Estimated by a model fitted to DFT

compound	space group	system	method	remark	result
Si (silicon)	-	carbon–copper complex (C(i)–Cu(i))	ML-predicted DFT-HSE06	-	binding energy (energy released on pairing) for (C(i)-Cu(i))′ formed from C(i)′ + Cu(i)× 1.61 eV
rhombohedral perovskite lanthanum aluminate	-	antimony–zinc complex (Sb(Al)–Zn(La))	estimated DFT-HSE06	-	binding energy (energy released on pairing) for (Sb(Al)-Zn(La))••• formed from Sb(Al)•• + Zn(La)• 0.14 eV
Si2N2O	Cmc21	Cl on N's site next to Zn on Si's site	estimated DFT-HSE06	-	binding energy (energy released on pairing) for (Cl(N)-Zn(Si))• formed from Cl(N)•• + Zn(Si)′ 2.78 eV
2H-tungsten disulfide	-	lanthanum–vacancy complex (La(W)–V(W))	ML-predicted DFT-HSE06	shallow levels aren't counted	(2−/3−) charge transition level above the VBM 1.35 eV
molybdenite (molybdenum disulfide)	P6_3/mmc, no. 194	tellurium–carbon complex (Te(S)–C(i))	ML-predicted DFT-HSE06	-	binding energy (energy released on pairing) for neutral pair from neutral constituents 0.21 eV
monoclinic hafnium oxide	-	silver–niobium complex (Ag(Hf)–Nb(Hf))	estimated DFT-HSE06	-	binding energy (energy released on pairing) for neutral pair from neutral constituents 3.29 eV
InP (indium phosphide)	-	Ni(i) diffusion, neutral	ML-estimated DFT-r2SCAN	-	migration barrier 0.75 eV
monoclinic zirconia	-	phosphorus at the zirconium position complexed with a vanadium interstitial defect	estimated DFT-HSE06	shallow levels aren't counted	(0/−) charge transition level above the VBM 4.17 eV
hexagonal boron nitride	-	carbon–silicon complex (C(B)–Si(B))	estimated DFT-HSE06	-	binding energy (energy released on pairing) for (C(B)-Si(B))× formed from C(B)× + Si(B)× 0.94 eV
β-gallium oxide	C2/m, no. 12	zirconium–fluorine complex (Zr(Ga)–F(i))	ML-estimated DFT-HSE06	shallow levels aren't counted	(+/0) charge transition level above the VBM 0.83 eV
hexagonal lanthanum oxide	-	lithium–manganese complex (Li(i)–Mn(i))	surrogate DFT-HSE06	-	binding energy (energy released on pairing) for neutral pair from neutral constituents 1.07 eV
CdTe (cadmium telluride)	-	lithium–vacancy complex (Li(Cd)–V(Cd))	ML-predicted DFT-HSE06	-	binding energy (energy released on pairing) for (Li(Cd)-V(Cd))× formed from Li(Cd)′ + V(Cd)× + h⁺ 0.31 eV
ZnO (zinc oxide)	-	lithium–cobalt complex (Li(Zn)–Co(i))	ML-estimated DFT-HSE06	shallow levels aren't counted	(+/0) charge transition level above the VBM 1.97 eV
cubic diamond (carbon)	-	silicon substitutional complexed with a vanadium interstitial defect	estimated DFT-HSE06	shallow levels aren't counted	(+/0) charge transition level below the CBM 1.81 eV
alpha-quartz GeO2	P3121	Ga on Ge's site next to Li on Ge's site	estimated DFT-HSE06	-	binding energy (energy released on pairing) for Fermi level at the host's own trapped hole's level 1.21 eV
cubic calcium fluoride	-	sulfur–vacancy complex (S(F)–V(F))	surrogate DFT-HSE06	shallow levels aren't counted	(0/−) charge transition level above the VBM 8.69 eV
ZnTe	F-43m	Si migration by the interstitial mechanism, zinc-blende, charge +2	ML-DFT-r2SCAN	-	migration barrier 0.91 eV
alpha-quartz silica	-	yttrium–vacancy complex (Y(Si)–V(O))	estimated DFT-HSE06	shallow levels aren't counted	(2+/+) charge transition level above the VBM 0.04 eV
GaAs (gallium arsenide)	-	calcium–hydrogen complex (Ca(Ga)–H(i))	ML-estimated DFT-HSE06	-	binding energy (energy released on pairing) for (Ca(Ga)-H(i))× formed from Ca(Ga)′ + H(i)• 0.79 eV
AlN (aluminum nitride)	-	molybdenum–yttrium complex (Mo(Al)–Y(Al))	estimated DFT-HSE06	-	binding energy (energy released on pairing) for (Mo(Al)-Y(Al))′′ formed from Mo(Al)′′ + Y(Al)× 0.46 eV
cubic scandium oxide	Ia-3, no. 206	selenium–hydrogen complex (Se(O)–H(i))	ML-DFT-HSE06	-	binding energy (energy released on pairing) for neutral pair from neutral constituents 0.45 eV
3C-silicon carbide	-	palladium at the carbon position complexed with vanadium at the silicon position	ML-estimated DFT-HSE06	shallow levels aren't counted	(2+/+) charge transition level below the CBM 1.91 eV
beta-silicon nitride	P6_3/m, no. 176	hafnium–tin complex (Hf(Si)–Sn(Si))	ML-estimated DFT-HSE06	-	binding energy (energy released on pairing) for (Hf(Si)-Sn(Si))′′ formed from Hf(Si)× + Sn(Si)′′ 0.48 eV
rutile TiO2	P42/mnm	Nb on Ti's site next to W on Ti's site	ML-predicted DFT-HSE06	shallow levels aren't counted	(3+/2+) charge transition level above the VBM 2.68 eV